Learned estimates of DFT results for known or invented materials (not first-principles results).

Within ML-r2SCAN+U, Li<sub>2</sub>Mn<sub>3</sub>O<sub>8</sub> (C2/m) is found to have a C<sub>33</sub> of 208 GPa.
Sr3GeO (C2/c) was studied in ML-r2SCAN+rVV10, where its D<sub>calc</sub> equals 4.32 g/cm^3.
Within ML-r2SCAN meta-GGA, BaThGa2S7 (I-4) is found to have a vibrational contribution to the free energy at 1000 K of -382 meV/atom.
Mg<sub>2</sub>Sc<sub>3</sub>In<sub>2</sub>F<sub>19</sub> (R3m) was studied in ML-r2SCAN meta-GGA, where its average phonon frequency equals 288 cm⁻¹.
Within ML-r2SCAN meta-GGA, SrNiB2As6O18 (P21/c) is found to have an isochoric specific heat capacity (298 K) of 0.531 J/g·K.
Within ML-r2SCAN meta-GGA, Sc<sub>4</sub>Nb<sub>3</sub>In (P4/mmm) is found to have a volume per atom of 20.9 Å³/atom.
Nb5Ge2B4W5 (Imm2) was studied in ML-r2SCAN meta-GGA, where its reflectance (λ = 550 nm) equals 53.4 %.
Dy<sub>2</sub>Mn<sub>3</sub>Si (P6<sub>3</sub>/mmc) was studied in ML-r2SCAN meta-GGA (remark: 4f moments left out), where its energy of the lowest non-ferromagnetic order relative to the ferromagnetic state equals -164 meV per magnetic atom.
Within ML-r2SCAN meta-GGA, Sr<sub>4</sub>Ge<sub>3</sub>Te<sub>3</sub>IrPd<sub>5</sub> (P-6m2) is found to have a lowest plasmon frequency of 12.9 eV.
Within ML-r2SCAN+U+rVV10, Cs<sub>2</sub>Y<sub>2</sub>Ti<sub>3</sub>O<sub>10</sub> (P2<sub>1</sub>/c) is found to have a total magnetic moment per atom of 0.000 μB/atom.
In<sub>4</sub>Cu<sub>3</sub>NiPd<sub>8</sub> (P4/mmm) was studied in ML-r2SCAN meta-GGA, where its transverse sound velocity equals 2.07 km s⁻¹.
Zr2Cu9Si (P4/mmm) was studied in ML-r2SCAN meta-GGA, where its λ × ρ<sub>0</sub> equals 15.6 ×10⁻¹⁶ Ω m².
Within ML-r2SCAN meta-GGA, PH<sub>19</sub>C<sub>9</sub>O<sub>5</sub> (Cm) is found to have an intensity of the strongest infrared line of 949 km/mol.
Sm4O4S3 (Amm2) was studied in ML-r2SCAN meta-GGA, where its vibrational contribution to the free energy at 298 K equals 11 meV/atom.
RbSmS<sub>2</sub> (R-3m) was studied in ML-r2SCAN and r2SCAN+rVV10, where its ω<sub>LO</sub>,max equals 290 cm⁻¹.
Cmc2<sub>1</sub> Ge<sub>2</sub>ON<sub>2</sub> (110) on Fm-3m PbSe (110), fit 2 was studied in ML-r2SCAN+rVV10, where its shortest interatomic distance across the interface equals 2.30 Å.